Formula & Symmetry & Functional & Predicted E$_{gap}$ [eV] \\
\hline
Be2NbN3 & Cc & ML-hybrid DFT (HSE06) & 2.8 \\
Sc$_5$GaS$_9$ & P$\bar{1}$ & ML-hybrid DFT (HSE06) & 2.3 \\
CsRbSnSe2S & C2/m & ML-hybrid DFT (HSE06) & 2.9 \\
HfZr$_5$N$_6$ & P6$_3$/mcm & ML-hybrid DFT (HSE06) & 0.0 \\
C$_{12}$H$_{13}$F$_3$Mn$_2$O$_5$ & P1 & ML-hybrid DFT (HSE06) & 5.0 \\
BaSn$_2$B$_2$Mo$_2$O$_{13}$ & R3m & ML-evGW0 & 4.2 \\
RbIrO$_4$ & C2/c & ML-hybrid DFT (HSE06) & 1.9 \\
MgRuSeS$_2$ & Cm & ML-hybrid DFT (HSE06) & 1.3 \\
YAgW2O8 & C2/m & ML-hybrid DFT (HSE06) & 4.3 \\
Bi$_2$W$_3$O$_{10}$(TiO$_3$)$_2$ & C2/c & ML-G0W0 with spin-orbit coupling & 3.7 \\
Ba$_{15}$Ca$_5$Mg$_{14}$As$_{14}$O$_{13}$ & I4/mmm & ML-hybrid DFT (HSE06) & 1.5 \\
Sr$_2$YNpO$_6$ & P2$_1$/c & ML-hybrid DFT (HSE06) & 3.1 \\
BaBe$_2$N$_2$ & C2 & ML-evGW0 & 2.9 \\
BaMgRu$_2$O$_8$ & P$\bar{3}$ & ML-hybrid DFT (HSE06) & 2.5 \\
BaSc2ZrS6 & C2/m & ML-hybrid DFT (HSE06) & 2.4 \\
C$_{28}$H$_{28}$CuN$_2$O$_8$ & P$\bar{1}$ & ML-hybrid DFT (HSE06) & 3.5 \\